Rough figures, taken from calculations and perturbed at random.

We report the approximate HSE06 binding energy Eb (positive means attraction) for Nb_Zr^1- + H_i^1- -> (Nb_Zr-H_i)^2- for a pair made of a substitutional Nb impurity at the Zr site and the H interstitial in monoclinic ZrO2 (P21/c, No. 14) as about -0.01 eV.
Going by approximate r²SCAN, the binding energy Eb (positive means attraction) for H_i^1- + H_i^1+ -> (H_i-H_i)^0 for a pair made of the H interstitial and the H interstitial in hexagonal La2O3 (P-3m1, No. 164) should be 0.71 eV.
Here the binding energy Eb (positive means attraction) for V_Be^0 + V_Be^0 -> (V_Be-V_Be)^0 for a beryllium divacancy in bromellite (BeO) (remark: v_Be–v_Be can rearrange into a lower defect) is given by approximate r²SCAN as 0.3 eV.
If you need the binding energy Eb (positive means attraction) for Al_Si^1- + Si_i^2+ -> (Al_Si-Si_i)^1+ for a pair made of an Al substitutional and the Si self-interstitial in Si (remark: Al_Si–Si_i(+1) has rearranged away from the named sites), approximate r²SCAN gives about 1.76 eV.
The entry for a pair made of a substitutional F impurity at the O site and a substitutional Sn impurity at the Si site in low quartz (SiO2) records the approximate HSE06 binding energy Eb (positive means attraction) for EF at midgap as about 0.54 eV.
In this work, the binding energy Eb (positive means attraction) for C_O^4+ + Mg_Hf^2- -> (C_O-Mg_Hf)^2+ for a pair made of a substitutional C impurity at the O site and a substitutional Mg impurity at the Hf site in monoclinic HfZrO4 (Pc, No. 7, alloy in an ordered configuration) (remark: the host may rearrange around C_O(+4)) at the approximate HSE06 level is 2.98 eV.
With the approximate HSE06 functional, the binding energy Eb (positive means attraction) for EF at the CBM for Zn on In's site next to a vacancy of In in bixbyite In2O3 (Ia-3) (remark: Zn_In–v_In(-4) may not be converged) works out to -0.95 eV.
Next is a pair made of a substitutional N impurity at the O site and the Cu interstitial in α-quartz SiO2 (remark: the host may rearrange around N_O–Cu_i(-2); the host may rearrange around Cu_i(-1)), where approximate r²SCAN puts the binding energy Eb (positive means attraction) for N_O^1- + Cu_i^1- -> (N_O-Cu_i)^2- at 0.56 eV.
Modelling a pair made of a substitutional Al impurity at the Y site and a substitutional Si impurity at the Y site in cubic Y2O3 with approximate PBE0, one finds that the binding energy Eb (positive means attraction) for Al_Y^0 + Si_Y^1+ -> (Al_Y-Si_Y)^1+ is about 0.87 eV.
In the approximate HSE06 description of a pair made of a Ge substitutional and a Si substitutional in diamond (C), the binding energy Eb (positive means attraction) for EF at the CBM is about -3.20 eV.
Entry for a pair made of a substitutional Sr impurity at the Hf site and a substitutional Y impurity at the Hf site in polar orthorhombic HfO2 (Pca21, No. 29) (remark: the host may rearrange around Sr_Hf–Y_Hf(+1); the host may rearrange around Sr_Hf(+1)): approximate PBE0 binding energy Eb (positive means attraction) for Sr_Hf^1+ + Y_Hf^0 -> (Sr_Hf-Y_Hf)^1+ = about 0.47 eV.
According to approximate r²SCAN, the binding energy Eb (positive means attraction) for Cu_Ga^2- + V_As^1+ -> (Cu_Ga-V_As)^1- for Cu on Ga's site next to a vacancy of As in zinc-blende GaAs (F-43m) (remark: v_As can rearrange into a lower defect) equals about 1.0 eV.
For the binding energy Eb (positive means attraction) for Y_Al^0 + V_Al^3- -> (Y_Al-V_Al)^3- for a pair made of a substitutional Y impurity at the Al site and a vacancy on the Al sublattice in alpha-Al2O3 (R-3c, No. 167) (remark: Y_Al–v_Al can rearrange into a lower defect; v_Al can rearrange into a lower defect), the approximate PBE0 value is about 0.41 eV.
Approximate PBE0 puts the binding energy Eb (positive means attraction) for Al_Zr^1- + V_O^2+ -> (Al_Zr-V_O)^1+ for Al on Zr's site next to a vacancy of O in monoclinic ZrO2 (P21/c) at about 0.86 eV.
The predicted binding energy Eb (positive means attraction) for F_O^1+ + V_Si^1- -> (F_O-V_Si)^0 for a pair made of a substitutional F impurity at the O site and a vacancy on the Si sublattice in sinoite (Si2N2O) (remark: the host may rearrange around F_O–v_Si(0); v_Si can rearrange into a lower defect), using approximate PBE0, is about 4.2 eV.
Evaluating the binding energy Eb (positive means attraction) for F_O^1+ + V_O^2+ -> (F_O-V_O)^3+ for a pair made of a substitutional F impurity at the O site and a vacancy on the O sublattice in o-HfO2 (Pca21, No. 29) with approximate r²SCAN gives about -0.3 eV.
